Estimated by a model fitted to DFT

{"compound": "corundum (Al2O3)", "system": "Li at an interstitial site in the first coordination shell of the La-on-Al substitution", "method": "surrogate HSE06", "reaction energy gain for La_Al(+2) + Li_i(+1) → La_Al–Li_i(+3) [eV]": -0.27}
{"compound": "hexagonal La2O3", "system": "Br on O's site next to Si on O's site", "method": "ML-HSE06", "defect-pair binding energy for Br_O(+1) + Si_O(+4) → Br_O–Si_O(+5) [eV]": 0.11}
{"compound": "monoclinic HfO2", "system": "complex of substitutional P on the O site and interstitial Cu at nearest-neighbour separation", "method": "ML-HSE06", "reaction energy gain for P_O(+2) + Cu_i(+2) → P_O–Cu_i(+4) [eV]": 0.11}
{"compound": "monoclinic ZrO2", "system": "substitutional arsenic on the oxygen sublattice next to tantalum on the zirconium site", "method": "ML-estimated HSE06", "neutral binding energy [eV]": 2.77}
{"compound": "4H-SiC", "system": "complex of substitutional Mg on the Si site and Si occupying one C site at nearest-neighbour separation", "method": "ML-predicted HSE06", "energy lowering upon pairing, Mg_Si(+1) + Si_C(+1) → Mg_Si–Si_C(+2) [eV]": 2.65}
{"compound": "α-quartz SiO2", "system": "lutetium substituting for silicon paired with the oxygen vacancy", "method": "ML-predicted HSE06", "binding energy (Fermi level at mid-gap) [eV]": 1.8}
{"compound": "tetragonal SrTiO3", "system": "extra, interstitial Be atom paired with interstitial K", "method": "ML-estimated HSE06", "pair binding energy for a Fermi level at the conduction band's bottom [eV]": -0.07}
{"compound": "wurtzite ZnO", "space_group": "P63mc", "system": "As on the Zn site next to a Ga_O substitution", "method": "estimated HSE06", "binding energy for As_Zn(+1) + Ga_O(-1) → As_Zn–Ga_O(0) [eV]": 1.92}
{"compound": "bixbyite In2O3", "system": "Mn at a site normally held by In directly beside a single Ge atom replacing In", "method": "ML-estimated HSE06", "binding energy associated with Ge_In(+1) + Mn_In(+2) → Ge_In–Mn_In(+3) [eV]": -0.49}
{"compound": "HfZrO4", "space_group": "Pc", "system": "nearest-neighbour configuration of a single Ge atom replacing Hf and a single C atom replacing O, an ordered alloy", "method": "ML-predicted HSE06", "binding energy of the pair in charge state +4 [eV]": 2.24}
{"compound": "cubic BN", "system": "complex of a La_B substitution and O replacing a N atom", "method": "ML-estimated HSE06", "Fermi-level-dependent binding energy at the conduction band's bottom [eV]": 2.62}
{"compound": "molybdenite (MoS2)", "space_group": "P63/mmc", "system": "nearest-neighbour pair of substitutional O on the S site and the Se_S substitutional defect", "method": "ML-estimated HSE06", "binding energy, neutral complex from neutral partners [eV]": 0.01}
{"compound": "diamond", "system": "single O interstitial immediately neighbouring Be on the C sublattice", "method": "surrogate HSE06", "reaction energy gain for Be_C(0) + O_i(0) → Be_C–O_i(0) [eV]": 3.89}
{"compound": "zinc-blende GaAs", "system": "Mo on Ga's site next to N on As's site", "method": "ML-estimated HSE06", "fixed-charge binding energy for Mo_Ga(+1) + N_As(0) → Mo_Ga–N_As(+1) [eV]": 0.42}
{"compound": "rutile GeO2", "system": "interstitial K beside a Zr_Ge substitution", "method": "ML-predicted HSE06", "energy released by the reaction Zr_Ge(0) + K_i(+1) → Zr_Ge–K_i(+1) [eV]": 0.13}
{"compound": "anatase TiO2", "system": "single Si atom replacing Ti next to a single Ag atom replacing Ti", "method": "surrogate HSE06", "pair binding energy at total charge -3 [eV]": 0.39}